Rough figures, taken from calculations and perturbed at random

Task: estimate the approximate HSE06 result for Ge on Si's site next to a vacancy of N in β-Si3N4 [P63/m].
Answer: transition level ε(-/2-) measured down from the CBM 1.24 eV

Task: estimate the approximate HSE06 result for the Si_Hf-Oᵢ associate in monoclinic ordered Hf₀.₅Zr₀.₅O₂ [Pc, #7] (modeled as an ordered alloy).
Answer: Eb (Fermi energy at mid-gap, positive = bound) 1.23 eV

Q: What does approximate HSE06 give for the Sc_Hf-Cuᵢ associate in m-HfO₂?
A: The Eb (Sc_Hf′ + Cuᵢ′ -> (Sc_Hf–Cuᵢ)′′, positive = bound) is -0.19 eV.

Task: estimate the approximate HSE06 result for the Cd_Ga-Ge_Ga associate in wurtzite GaN [P6₃mc, #186].
Answer: Eb (Cd_Ga′ + Ge_Ga• -> (Cd_Ga–Ge_Ga)×, positive = bound) 0.3 eV

Q: What does approximate HSE06 give for the N_O-Zn_In associate in bixbyite In₂O₃?
A: The transition level ε(+/-) measured down from the CBM is 0.23 eV.

Task: estimate the approximate HSE06 result for the V_Zn-Hᵢ associate in monoclinic ZnGaInO₄ [P2/m, #10] (modeled as an ordered alloy) (remark: the host may rearrange around v_Zn–H_i(+2); a lower state of v_Zn–H_i(+2) may be missing; the host may rearrange around v_Zn(+1); a lower state of v_Zn(+1) may be missing).
Answer: Eb (V_Zn• + Hᵢ• -> (V_Zn–Hᵢ)••, positive = bound) 0.82 eV

Q: What does approximate HSE06 give for Al on Si's site next to N on C's site in 4H-SiC [P63mc]?
A: The Eb (Al_Si′ + N_C• -> (Al_Si–N_C)×, positive = bound) is 0.7 eV.

Task: estimate the approximate HSE06 result for the Hf_Al-Si_Al associate in θ-Al₂O₃.
Answer: Eb (neutral pair from neutral constituents, positive = bound) 1.97 eV

Task: estimate the approximate r2SCAN result for Cᵢ migration in tetragonal ordered In₀.₅Ga₀.₅As [P4̄m2, #115] (ordered zinc-blende, q=+2).
Answer: Em in the (0 0 1) plane 0.58 eV

Q: What does approximate HSE06 give for Ge on Ga's site next to Sn on Ga's site in beta-Ga2O3 [C2/m]?
A: The Eb (Fermi energy at mid-gap, positive = bound) is 0.12 eV.

Task: estimate the approximate HSE06 result for the Mg_Ga-Te_P associate in zinc-blende GaP.
Answer: Eb (Fermi energy at mid-gap, positive = bound) 0.64 eV

Task: estimate the approximate HSE06 result for the Zr_Si-V_O associate in alpha-quartz SiO₂ (remark: Zr_Si–v_O(+2) may not be converged).
Answer: Eb (Fermi energy at the valence band edge, positive = bound) 2.16 eV

Q: What does approximate HSE06 give for F on O's site next to Nb on Ti's site in rutile TiO2 [P42/mnm] (remark: sensitive to the host's soft mode)?
A: The Eb (Fermi level at the host's own trapped hole's level, positive = bound) is -0.66 eV.

Task: estimate the approximate HSE06 result for the As_B-Si_B associate in c-BAs.
Answer: Eb (As_B× + Si_B• + 2 e⁻ -> (As_B–Si_B)′, positive = bound) 0.53 eV

Q: What does approximate HSE06 give for Mo on W's site next to interstitial H in 2H-WS2 [P63/mmc]?
A: The Eb (neutral pair from neutral constituents, positive = bound) is 0.58 eV.

Q: What does approximate HSE06 give for the C_O-Cl_O associate in monoclinic ZrO₂ [P2₁/c, #14] (remark: the host may rearrange around C_O–Cl_O(+7); C_O–Cl_O(+7) may not be converged; a level of C_O–Cl_O may be missing)?
A: The transition level ε(7+/4+) measured from the VBM is 2.02 eV.